Machine-learning estimates, not calculations

When the AlB2(10-11)/TiTc(100) interface is calculated with ML-predicted r2SCAN+rVV10, the work of separation is 4.79 J/m².
When I4/mmm Ca4As2O(001) on F-43m ScNiBi(110) is calculated with ML-predicted r2SCAN+rVV10, the work of separation is 0.92 J/m².
When the Rh2P(110)/CeO2(110) interface is calculated with ML-predicted r2SCAN+rVV10 (remark: this method failed a lab check: work of separation), the work of separation is 1.82 J/m².
We ran ML-predicted r2SCAN+rVV10 on Ta-terminated Ta2B(001) (CuAl2 type) with a Be(0001) overlayer (remark: this method has passed no lab check, and failed one on pairs that react) and found that its work of separation is 4.14 J/m².
When the Ni3Si(110)/trigonal GeO2(10-10) interface is calculated with ML-predicted r2SCAN+rVV10 (remark: this method failed a lab check: work of separation), the work of separation is 2.79 J/m².
When Im-3m Na(110) on P21/m Ir4Si5(001) is calculated with ML-predicted r2SCAN+rVV10, the work of separation is 1.58 J/m².
When the ZrTe(10-11)/Si(111) interface is calculated with ML-predicted r2SCAN+rVV10 (remark: this method failed a lab check: work of separation), the work of separation is 2.57 J/m².
We ran ML-predicted r2SCAN+rVV10 on the PtTe(0001)/SrSn(010) interface and found that its work of separation is 1.03 J/m².
When the LaRh(010)/ZnV2O6(201) interface is calculated with ML-predicted r2SCAN+rVV10 (remark: this method failed a lab check: work of separation), the work of separation is 2.2 J/m².
We ran ML-predicted r2SCAN+rVV10 on the Mo5Si3(100)/Nb5Si3(100) interface and found that its work of separation is 5.96 J/m².
When CaWO4(001) (scheelite type) with an Al3Sc(111) overlayer is calculated with ML-predicted r2SCAN+rVV10 (remark: this method failed a lab check: a work of adhesion's change between two substrates), the work of separation is 0.74 J/m².
When the Zn(0001)/trigonal GeO2(10-10) interface is calculated with ML-predicted r2SCAN+rVV10 (remark: this method failed a lab check: work of separation), the work of separation is 1.79 J/m².
When the Ag(110)/TiAl(110) interface is calculated with ML-predicted r2SCAN+rVV10, the work of separation is 2.45 J/m².
When R-3m PdCoO2(0001) on R-3c CaCO3(0001) is calculated with ML-predicted r2SCAN+rVV10 (remark: this method failed a lab check: work of separation), the work of separation is 1.11 J/m².
We ran ML-predicted r2SCAN+rVV10 on the WB(001)/Ti3SiC2(10-12) interface and found that its work of separation is 4.2 J/m².
When the Ti5Si3(10-10)/ZrGe(001) interface is calculated with ML-predicted r2SCAN+rVV10, the work of separation is 3.12 J/m².
We ran ML-predicted r2SCAN+rVV10 on the Pd3Sn(111)/Pm(0001) interface and found that its work of separation is 3.15 J/m².
We ran ML-predicted r2SCAN+rVV10 on the ZrMo2(110)/YH2(110) interface and found that its work of separation is 2.72 J/m².
We ran ML-predicted r2SCAN+rVV10 on the Nb(110)/CrB(021) interface and found that its work of separation is 6.64 J/m².
When MgO(110) (rock salt type) with a Be(0001) overlayer is calculated with ML-predicted r2SCAN+rVV10 (remark: this method failed a lab check: a work of adhesion's change between two substrates), the work of separation is 1.79 J/m².
We ran ML-predicted r2SCAN+rVV10 on P4/mbm V3B2(100) on P6/mmm YB2(11-20) and found that its work of separation is 5.27 J/m².
We ran ML-predicted r2SCAN+rVV10 on RuB2(110) (ruthenium diboride type) with a K(110) overlayer (remark: this method has passed no lab check, and failed one on pairs that react) and found that its work of separation is 1.32 J/m².
When the LaBi(100)/MgWO4(010) interface is calculated with ML-predicted r2SCAN+rVV10 (remark: this method failed a lab check: work of separation), the work of separation is 0.97 J/m².
We ran ML-predicted r2SCAN+rVV10 on the YNiBi(110)/BaSrTi2O6(100) [perovskite (110)] interface and found that its work of separation is 1.4 J/m².